formula, method, remark, energy of formation from the elements [eV per atom]
Ta₀.₄₃Si₀.₃₁Zr₀.₂₆O₂.₂₁₅ glass, ML-r2SCAN+rVV10, a learned potential made the glass, -3.1
Hf₀.₄₈Nb₀.₃Ti₀.₂₂O₂.₁₅ glass, ML-r2SCAN+rVV10, a learned potential made the glass, -3.4
amorphous Fe72B16Mg12, ML-r²SCAN, a learned potential made the glass, 0.1
amorphous Ge51Si32Mo17 oxide, ML-r2SCAN+rVV10, a learned potential made the glass, -2.2
Zr₀.₅₈Y₀.₂₇Si₀.₁₅OxNy glass (N/(N+O) = 0.34), ML-r2SCAN+rVV10, a learned potential made the glass, -2.9
amorphous Sn46Zn30In14Ni10 oxide, ML-r2SCAN+rVV10, a learned potential made the glass, -1.7
Ti₀.₆₉Zr₀.₂₁Al₀.₁O₁.₉₅ glass, ML-r2SCAN+rVV10, a learned potential made the glass, -3.4
Ge₀.₇₅Ca₀.₂₂Si₀.₀₃O₁.₇₈ glass, ML-r2SCAN+rVV10, a learned potential made the glass, -2.1